Surrogate-model predictions

| formula | method | remark | interfacial work of separation [J m-2] |
|---|---|---|---|
| P42/mnm ZnF2(100) on Pnma NdRhO3(001) | surrogate r²SCAN+rVV10 | - | 1.92 |
| TiIr3 (110) [Pm-3m]/Ca3WO6 (001) [P21/c] | surrogate r²SCAN+rVV10 | this method failed a lab check: work of separation | 1.96 |
| Mo (110) [Im-3m]/TiRu (111) [Pm-3m] | surrogate r²SCAN+rVV10 | - | 4.83 |
| CaAg (001) [Cmcm]/NdB6 (111) [Pm-3m] | surrogate r²SCAN+rVV10 | - | 1.37 |
| Os (0001)/molybdite-type MoO3 (100) | surrogate r²SCAN+rVV10 | this method failed a lab check: a work of adhesion's change between two substrates | 1.2 |
| C (0001) [P63/mmc]/SrN6 (113) [Fddd] | surrogate r²SCAN+rVV10 | this method failed a lab check: work of separation | 0.25 |
| ZrB2 (10-11) [P6/mmm]/ZnTe (110) [F-43m] | surrogate r²SCAN+rVV10 | this method failed a lab check: work of separation | 1.29 |
| Cu2GeTe3 (101) [Imm2]/NbGa3 (101) [I4/mmm] | surrogate r²SCAN+rVV10 | - | 1.64 |